Estimated by a model fitted to DFT

Within surrogate r²SCAN+rVV10, Cd(0001) bonded to LiTaO3(10−10) (lithium niobate type) (remark: this method failed a lab check: a work of adhesion's change between two substrates) is found to have a separation work of 0.45 J/m².

Within surrogate r²SCAN+rVV10, Hf3Si2(111) (P4/mbm)/Co(100) (Fm-3m) is found to have an ideal work of separation (W_sep) of 4.08 J/m².

Within surrogate r²SCAN+rVV10, Cu2CdSnS4(001) (I-42m)/LaCuOS(001) (P4/nmm) is found to have an ideal work of separation (W_sep) of 0.97 J/m².

Within surrogate r²SCAN+rVV10, Ru(10-11) (P63/mmc)/W5Si3(100) (I4/mcm) is found to have an ideal work of separation (W_sep) of 3.91 J/m².

Within surrogate r²SCAN+rVV10, LaMg3(110) (Fm-3m)/Ga2Se3(010) (Cc) (remark: this method failed a lab check: work of separation) is found to have an ideal work of separation (W_sep) of 1.7 J/m².

Within surrogate r²SCAN+rVV10, NaI(100) (Fm-3m)/PtO2(110) (Pnnm) is found to have an ideal work of separation (W_sep) of 0.79 J/m².

Within surrogate r²SCAN+rVV10, NdHg(110) (Pm-3m)/In(110) (I4/mmm) is found to have an ideal work of separation (W_sep) of 1.52 J/m².

Ag(111) bonded to MgSiN2(100) (β-NaFeO2 type) was studied in surrogate r²SCAN+rVV10 (remark: this method failed its lab check), where its separation work equals 1.29 J/m².

Be(0001) (P63/mmc)/CoGa3(111) (P42/mnm) was studied in surrogate r²SCAN+rVV10, where its ideal work of separation (W_sep) equals 2.23 J/m².

Within surrogate r²SCAN+rVV10, Na(110) on InTaO4(010) (wolframite structure) (remark: this method failed a lab check: a work of adhesion's change between two substrates) is found to have a separation work of 1.58 J/m².

PaIr3(111) (Pm-3m)/SrTl(111) (Pm-3m) was studied in surrogate r²SCAN+rVV10, where its ideal work of separation (W_sep) equals 2.98 J/m².

ThTe(110) (Pm-3m)/SrN2O6(110) (Pa-3) was studied in surrogate r²SCAN+rVV10 (remark: this method failed a lab check: work of separation), where its ideal work of separation (W_sep) equals 2.35 J/m².